Values estimated by a neural network for materials that may not exist.

With ML-r2SCAN+rVV10 and r2SCAN, we obtain for CdInAlTeSe$_3$ (P1, #1) a largest shear d of 10 pC/N.

With ML-r2SCAN+SOC, we obtain for TlHgSnF$_6$ (P312, #149) a valence spin splitting of 6.5 meV.

With ML-r2SCAN+U and HSE06, we obtain for Ba2Sr4Sc6Ti12O39 (P-1) an ionic permittivity of 36.

Calculations on SrPdAl$_4$ (Cmcm, #63) with ML-r2SCAN meta-GGA yield an elastic constant (C12) of 31 GPa.

With ML-r2SCAN meta-GGA, we obtain for LaCoH$_5$ (Immm, #71) an interband ε2 (0.75 eV) of 4.0.

With ML-r2SCAN+rVV10, we obtain for Ge$_{35}$S$_{16}$Se$_{13}$Te$_{36}$ glass (remark: a learned potential made the glass) a mean coordination of 3.

With ML-r2SCAN meta-GGA, we obtain for CoRu$_3$ (Cmmm, #65) a vibrational free energy (100 K) of 32 meV/atom.

Calculations on SrGe$_5$Au$_2$ (I4/mmm, #139) with ML-r2SCAN meta-GGA yield an absorption of a small sphere in water (700 to 1350 nm) of 4.0 μm²/μm³.

Calculations on cesium aluminum tungstate (P-3m1, #164) with ML-HSE06 hybrid DFT yield a reflectance below the gap of 0.059.

Calculations on the Pb$_5$GaO$_6$ (131) surface (C2/m, #12) with ML-r2SCAN meta-GGA yield a tensile surface stress averaged over directions of 0.5 N/m.

Calculations on the interface of MgS with AlP, coherently strained to (001)-oriented GaAs with ML-HSE06+SOC yield an estimated second layer's gap of 2.0 eV.

With ML-r2SCAN meta-GGA, we obtain for AuCoNiSi (F-43m, #216) a reflectance (650 nm) of 56 %.

With ML-r2SCAN meta-GGA, we obtain for Ca$_2$La$_5$Mg$_4$Ag$_3$ (P4/mmm, #123) a reflectance (550 nm) of 63 %.

With ML-r2SCAN meta-GGA, we obtain for a neutral Na vacancy in Na2VO2(AsO4) (P-1) (Na-rich) a change of net moment of 1.0 μB.

With ML-r2SCAN meta-GGA, we obtain for CaHg (Pm-3m, #221) a Poisson ratio of 0.27.

With ML-r2SCAN meta-GGA, we obtain for Nb$_{12}$PtCo$_3$ (Pmmm, #47) an absorption of a small sphere in water (700 to 1350 nm) of 2.7 μm²/μm³.